Learned estimates of DFT results for real and hypothetical materials.

ML-HSE predicts that hexagonal ordered CaCuAs0.5P0.5 (P-6m2) has a predicted band-gap energy of 0.37 eV. ML-HSE gives monoclinic AsPRu (P2/m) a predicted band-gap energy of 0.81 eV. ML-HSE predicts that AgTi3Cl8 (Cm) has a predicted band-gap energy of 0.94 eV. ML-HSE gives cubic AlLiSiW (F-43m) a predicted band-gap energy of 0.07 eV. ML-HSE predicts that C6H17GeN3P3 (P-1) has a predicted band-gap energy of 3.94 eV. ML-HSE predicts that triclinic Cl6F3PRe (P-1) has a predicted band-gap energy of 3.30 eV. ML-HSE predicts that C38H36 (P-1) has a predicted band-gap energy of 3.70 eV. ML-HSE gives monoclinic BO19Ta7 (C2/m) a predicted band-gap energy of 3.98 eV. ML-HSE gives tetragonal At2Cl5Mn2Rb3 (I4/mmm) a predicted band-gap energy of 4.14 eV. ML-HSE gives ScPd2Au4 (C2/m) a predicted band-gap energy of 0.00 eV. ML-HSE predicts that orthorhombic C4H8N2O5 (Pnma) has a predicted band-gap energy of 5.63 eV. ML-HSE predicts that tetragonal AgAs2Mg2NaO8 (I-4) has a predicted band-gap energy of 3.90 eV. ML-HSE06+D3 gives Ra3Sb2O6 (Cmmm) a predicted band-gap energy of 1.89 eV. ML-HSE gives monoclinic B8F32Mg3Mn (C2/m) a predicted band-gap energy of 7.26 eV. ML-HSE predicts that trigonal LaO6RhSr2 (P3) has a predicted band-gap energy of 1.28 eV. ML-HSE predicts that La2Te3 (Pnma) has a predicted band-gap energy of 0.62 eV.